cesium bismuth molybdenum oxide Cs5BiMo4O16 [#15], N substituting for O, at the allowed chemical potentials that minimize its formation energy
functional: ML-r2SCAN with HSE06 band edges
remark: further charges may be stable
E_form (E_F at midgap): 2.70 eV

magnesium zinc oxide Mg3ZnO4 [#139], H in an interstitial position
functional: an ML model of the study of a defect (r2SCAN, against HSE06's band edges, with one trapped carrier's self-interaction removed)
remark: further charges may be stable
defect formation energy (DFE) with E_F at the center of the band gap, under defect-favoring growth conditions: 2.10 eV

magnesium cadmium zinc selenide MgCd2ZnSe4 [#82], La substituting for Cd
functional: an ML model of the study of a defect (r2SCAN+rVV10, against HSE06's band edges, with one trapped carrier's self-interaction removed)
remark: further charges may be stable
defect formation energy (DFE) with E_F at the center of the band gap, under defect-favoring growth conditions: 0.92 eV

Cu2SbSiSe2S2 [#42], S on the Se site, at the allowed chemical potentials that minimize its formation energy
functional: ML-r2SCAN with HSE06 band edges
remark: further charges may be stable
E_form (E_F at midgap): -0.02 eV

Mg2BrCl3 [#166], H in an interstitial position, at the allowed chemical potentials that minimize its formation energy
functional: ML-r2SCAN+rVV10 with HSE06 band edges
remark: further charges may be stable
E_form (E_F at midgap): 2.56 eV

mercury magnesium telluride HgMgTe2 [#115], Te monovacancy, at the allowed chemical potentials that minimize its formation energy
functional: ML-r2SCAN+rVV10 with HSE06 band edges
remark: further charges may be stable
E_form (E_F at midgap): 1.69 eV

magnesium hafnium sulfide Mg2HfS4 [#91], P substituting for S, at the allowed chemical potentials that minimize its formation energy
functional: ML-r2SCAN+rVV10 with HSE06 band edges
remark: further charges may be stable
E_form (E_F at midgap): 1.61 eV

copper zinc indium selenide CuZn2InSe4 [#121], Ca substituting for Cu, at the allowed chemical potentials that minimize its formation energy
functional: ML-r2SCAN with HSE06 band edges
remark: further charges may be stable
E_form (E_F at midgap): 1.27 eV

La2ZnTiO6 [P21/c], Sm on La's site, in the growth that favours it most
functional: ML-r2SCAN with HSE06 band edges
remark: further charges may be stable
E_form (E_F at midgap): 0.26 eV

BGaN2 [#115], Ga self-interstitial, at the allowed chemical potentials that minimize its formation energy
functional: ML-r2SCAN with HSE06 band edges
remark: further charges may be stable
E_form (E_F at midgap): 7.69 eV

Mg2NBr [#33], Cd substituting for Mg
functional: an ML model of the study of a defect (r2SCAN, against HSE06's band edges, with one trapped carrier's self-interaction removed)
remark: further charges may be stable
defect formation energy (DFE) with E_F at the center of the band gap, under defect-favoring growth conditions: 1.03 eV

potassium lithium cadmium sulfide KLiCdS2 [#149], S on the Cd site, at the allowed chemical potentials that minimize its formation energy
functional: ML-r2SCAN+rVV10 with HSE06 band edges
remark: further charges may be stable
E_form (E_F at midgap): 1.75 eV

Cd3Fe5Ga4S16 [P1], S on Fe's site, in the growth that favours it most
functional: ML-r2SCAN with HSE06 band edges
remark: further charges may be stable
E_form (E_F at midgap): 1.73 eV

CaY2S4 [Pnma], interstitial Cu, in the growth that favours it most
functional: ML-r2SCAN with HSE06 band edges
remark: further charges may be stable
E_form (E_F at midgap): 0.37 eV

Mg2SiO4 [P-3m1], Br on O's site, in the growth that favours it most
functional: ML-r2SCAN with HSE06 band edges
remark: further charges may be stable
E_form (E_F at midgap): 2.86 eV

ScAlN2 [Pmc21], Mg on Sc's site, in the growth that favours it most
functional: ML-r2SCAN with HSE06 band edges
remark: further charges may be stable
E_form (E_F at midgap): -0.27 eV